Surrogate-model predictions

α-aluminium oxide, vanadium at an interstitial site adjacent to Re incorporated on the Al sublattice
functional: surrogate HSE06
remark: shallow levels aren't counted
(-3/-2) CTL above the VBM: 7.78 eV

hafnium dioxide (HfO₂) (Pca2₁), O interstitial adjacent to a Hf-site vacancy
functional: ML-estimated HSE06
remark: shallow levels aren't counted
(-2/0) CTL above the VBM: 1.88 eV

alpha-quartz silicon dioxide (P3₂21), Na at an interstitial site adjacent to Ca incorporated on the Si sublattice
functional: surrogate HSE06
remark: shallow levels aren't counted
(+1/+2) CTL above the VBM: 0.33 eV